Calculated results with some random noise added

Calculations on P on Si's site next to P on Si's site in 3C-SiC [F-43m] with approximate DFT-HSE06 yield an association energy (P_Si (q = +1) + P_Si (q = +1) -> (P_Si-P_Si) (q = +2), positive if bound) of -0.68 eV. With approximate DFT-HSE06, we obtain for P replacing S neighboring a Mo vacancy in 2H-molybdenum disulphide [P63/mmc] (remark: P_S–v_Mo(-1) can rearrange into a lower defect; P_S–v_Mo can rearrange into a lower defect) an association energy (P_S (q = -1) + V_Mo (q = 0) -> (P_S-V_Mo) (q = -1), positive if bound) of 1.47 eV. With approximate DFT-HSE06, we obtain for Zn on Si's site next to interstitial Li in diamond cubic Si [Fd-3m] an association energy (Fermi level in the middle of the gap, positive if bound) of 1.14 eV. With approximate DFT-HSE06, we obtain for B migration by the interstitial mechanism in HfO2 [Pca21] (polar orthorhombic, charge +3) a migration energy along [0 0 1] of 1.01 eV. Calculations on Ge replacing Si neighboring S replacing O in α-quartz silicon dioxide [P3221] with approximate DFT-HSE06 yield an association energy (Ge_Si (q = 0) + S_O (q = +1) -> (Ge_Si-S_O) (q = +1), positive if bound) of 0.45 eV. Calculations on N on O's site next to Ti on Zr's site in monoclinic ZrO2 [P21/c] with approximate DFT-HSE06 yield a (3+/4+) CTL below the CBM of 4.92 eV. Calculations on C replacing O neighboring Ti replacing Al in α-aluminum oxide [R-3c] with approximate DFT-HSE06 yield a (+/3+) CTL below the CBM of 5.64 eV.